Surrogate-model predictions

According to ML-HSE06, a single N vacancy in the first coordination shell of the Fe_Al substitutional defect in wurtzite AlN in P63mc has a pair binding energy (Fe_Al(0) + v_N(+3) → Fe_Al–v_N(+3)) of 0.33 eV.
At the estimated HSE06 level, the first-neighbour pair formed by the Zn-on-Hf substitution and the Zr monovacancy in HfZrO4 in Pc (an ordered alloy) shows a fixed-charge binding energy for Zn_Hf(-2) + v_Zr(-1) → Zn_Hf–v_Zr(-3) of 0.35 eV.
At the ML-estimated HSE06 level, Mg substituting for Ga paired with W in place of one Ga atom in monoclinic Ga2O3 (remark: shallow levels aren't counted) shows a +2/+1 ionization level above the VBM of 2.19 eV.
According to surrogate HSE06, As substituting for O next to N replacing an O atom in monoclinic HfO2 in P21/c has a binding energy of the pair in charge state -2 of -0.14 eV.
According to ML-estimated HSE06, substitutional O on the C site in the first coordination shell of a single Ag atom replacing Si in 4H-SiC has a binding energy (positive if they attract) (between neutral defects) of 5.51 eV.
According to ML-predicted HSE06, a missing O atom beside substitutional Fe on the Al sublattice in α-Al2O3 in R-3c (remark: shallow levels aren't counted) has a -2/-3 level, VBM-referenced of 7.82 eV.
At the ML-r2SCAN level, Sc_int [+1] in ZnTe (zinc-blende) shows a migration barrier of 1.2 eV.
At the ML-HSE06 level, a nearest-neighbor pair of a V_O vacancy and substitutional Sr on the Mg sublattice in MgO in Fm-3m (remark: shallow levels aren't counted) shows a +1/0 ionization level above the VBM of 3.87 eV.